ML-HSE06 gives TmSn12Hf2SbO32 (Fmmm) (remark: 4f levels left out) a predicted band gap of 3.21 eV. ML-r2SCAN+rVV10 predicts that the Al_O–O_Al double antisite in Al$_{6}$Sr$_{4}$O$_{13}$ (No. 217) (charge: 0) has an energy cost of swapping two nearby atoms of 9.21 eV. ML-HSE06 gives NiAlO$_{5}$As (No. 62) an electronic contribution to the dielectric constant of 3.20. ML-r2SCAN, from the Fermi surface gives FeIn$_{2}$Zr$_{4}$ (No. 141) a directionally averaged Drude plasma energy of 2.05 eV. ML-HSE06 + spin-orbit coupling gives a Hg$_{0.6875}$Cd$_{0.0625}$Mg$_{0.25}$S$_{0.6875}$Te$_{0.3125}$/aluminum phosphide heterostructure on a (001) MgS$_{0.75}$Te$_{0.25}$ substrate (remark: this method failed a lab check) an electron barrier from the first layer into the second layer of 0.73 eV. ML-HSE06 + spin-orbit coupling gives an Al$_{x}$Ga$_{1-x}$As (x = 0.875)/gallium phosphide heterostructure on a (110) InSb substrate (remark: this method failed a lab check) an electron barrier from the first layer into the second layer of -0.52 eV. ML-r2SCAN+rVV10 gives a boron arsenate (100) (I$\bar{4}$)/aluminum nitride (10$\bar{1}$0) (P6$_{3}$mc) junction, coincidence cell 3 (remark: this method failed a lab check) an ideal work of separation of 1.31 J/m². ML-r2SCAN+rVV10 gives Pm-3m RuAl(110) on P-4m2 AlInP2(100) [zincblende (110)] (remark: this method failed a lab check) an ideal work of separation of 2.85 J/m². ML-r2SCAN predicts that Er$_{6}$PSe$_{2}$S$_{3}$ (No. 12) has a plasma energy of 4.05 eV. ML-r2SCAN predicts that Ag$_{3}$NaGe$_{2}$S$_{6}$ (No. 12) has a modulus of rigidity of 15.0 GPa. ML-HSE06 gives the (201) surface of Zn2CoTeO6 (C2/c) (from the bulk band edges) an ionization potential of 7.01 eV. ML-r2SCAN with HSE06 band edges gives a film of scandium diboride on zinc oxide (000$\bar{1}$) (remark: this method failed a lab check) a barrier height Φ$_{Bn}$ of -0.11 eV. ML-HSE06 on a learned potential's paths predicts that Ge migration by the vacancy mechanism in GeMn3S4 (R3m) (charge: 2, path: the easiest) has a migration energy ΔE$_{m}$ of 1.05 eV. ML-r2SCAN gives crystalline Ir$_{3}$Al on top of a-HfSiO$_{4}$, with 2 O/nm² at the interface (remark: a learned potential made the glass) a work of separation W$_{sep}$ without relaxation of 1.45 J/m². ML-r2SCAN+rVV10 predicts that Al$_{2}$Si$_{3}$SnSe$_{13}$ (No. 66) has a m$_{e}$* of 1.03 m_0. ML-r2SCAN gives the (201) surface of YFeSn2 (P4/nmm) an E$_{ads}$(H) from r2SCAN of -0.52 eV.